Neural-network predictions for real and hypothetical materials (not calculations):

ML-HSE06 run on Zn3In3GaW3N12 [P21/m] finished: estimated band gap Eg = 2.88 eV
ML-HSE06 run on GdAlNb2O8 [C2/m] finished: estimated band gap Eg = 5.40 eV